{"formula": "Ca2Ti3O8", "sg": "P4332", "case": "Ti–Ca antisite pair, charge: 0", "xc": "ML-DFT (r2SCAN)", "energy to exchange two nearby atoms [eV]": 2.52}
{"formula": "Y3GaN4", "sg": "Im-3m", "case": "Ga–Y antisite pair, charge: 0", "xc": "ML-DFT (r2SCAN)", "energy to exchange two nearby atoms [eV]": 1.88}
{"formula": "FeGa3", "sg": "Pnma", "case": "Fe and Ga on each other's sites, charge: 0", "xc": "ML-DFT (r2SCAN)", "energy to exchange two nearby atoms [eV]": 1.84}
{"formula": "HfTiZn2In", "sg": "Amm2", "case": "In and Zn on each other's sites, charge: 0", "xc": "ML-DFT (r2SCAN)", "energy to exchange two nearby atoms [eV]": 0.33}
{"formula": "Ag5Au", "sg": "Amm2", "case": "Au–Ag antisite pair, charge: 0", "xc": "ML-DFT (r2SCAN)", "energy to exchange two nearby atoms [eV]": -0.01}
{"formula": "SiC3", "sg": "Pnnm", "case": "Si and C on each other's sites, charge: 0", "xc": "ML-r²SCAN+rVV10", "energy to exchange two nearby atoms [eV]": 3.21}
{"formula": "Y2UO6", "sg": "Aea2", "case": "Y and U on each other's sites, charge: 0", "xc": "ML-DFT (r2SCAN)", "energy to exchange two nearby atoms [eV]": 1.79}
{"formula": "V2Ag", "sg": "I4/mmm", "case": "Ag–V antisite pair, charge: 0", "xc": "ML-DFT (r2SCAN)", "energy to exchange two nearby atoms [eV]": 1.07}
{"formula": "Ca2CoRu3Al4", "sg": "P-4m2", "case": "Co and Ru on each other's sites, charge: 0", "xc": "ML-DFT (r2SCAN)", "energy to exchange two nearby atoms [eV]": -0.28}
{"formula": "Sr4Zn8Ga6Ag3Pt5", "sg": "P3m1", "case": "Ga and Zn on each other's sites, charge: 0", "xc": "ML-DFT (r2SCAN)", "energy to exchange two nearby atoms [eV]": -0.16}
{"formula": "Zr4Pd3", "sg": "P6/mmm", "case": "Pd–Zr antisite pair, charge: 0", "xc": "ML-DFT (r2SCAN)", "energy to exchange two nearby atoms [eV]": 1.44}
{"formula": "Mg2BN2F", "sg": "R-3m", "case": "F–Mg antisite pair, charge: 0", "xc": "ML-r²SCAN+rVV10", "energy to exchange two nearby atoms [eV]": 5.39}